Surrogate-model predictions

estimated r²SCAN+rVV10 run on Zn(0001) deposited on La2SiO5(100) (remark: this method failed a lab check: a work of adhesion's change between two substrates) finished: reversible work per unit area to separate the interface into two free surfaces = 0.8 J m-2
estimated r²SCAN+rVV10 run on hexagonal Ta2GaC(0001) deposited on trigonal Ge2Sb2Te5(0001) (remark: this method failed a lab check: work of separation) finished: work per unit area to separate the interface into two free surfaces = 2.4 J m-2
estimated r²SCAN+rVV10 run on Pm-3m ZrRu(100) on P63/mmc Ta4AlC3(0001) finished: work per unit area to separate the interface into two free surfaces = 5.3 J m-2
estimated r²SCAN+rVV10 run on trigonal PtSe2(0001) deposited on orthorhombic Fe3Al2Si4(010) finished: work per unit area to separate the interface into two free surfaces = 1.2 J m-2